# ML estimates for possibly hypothetical materials (not calculations)

ML-r2SCAN+rVV10 predicts that NiAl(110) in contact with TaN-terminated ε-TaN-type TaN(0001) (remark: this method failed a lab check) has an interface separation energy of 2.4 J m⁻².

ML-r2SCAN+rVV10 gives Li(110) in contact with ZrSi₂(111) (remark: this method failed a lab check) an interface separation energy of 1.8 J m⁻².

ML-r2SCAN+rVV10 predicts that NiAl(110) in contact with β-gallia-type Ga₂O₃(100) (remark: this method failed a lab check) has an interface separation energy of 0.9 J m⁻².

ML-r2SCAN+rVV10 predicts that CuPd(110) in contact with TaSi₂(101̄1) (remark: this method failed a lab check) has an interface separation energy of 3.7 J m⁻².

ML-r2SCAN+rVV10 gives Pt(111) in contact with YTaO₄(010) (remark: this method failed a lab check) an interface separation energy of 0.7 J m⁻².

ML-r2SCAN+rVV10 predicts that Ti(0001) on LaInO3(100) (orthorhombic perovskite structure) (remark: this method failed a lab check) has an interface separation energy of 4.1 J m⁻².

ML-r2SCAN+rVV10 predicts that Ti(0001) in contact with KBr(110) (remark: this method failed a lab check) has an interface separation energy of 0.7 J m⁻².

ML-r2SCAN+rVV10 predicts that Li(110) in contact with B-terminated TiB₂(0001) (remark: this method failed a lab check) has an interface separation energy of 3.9 J m⁻².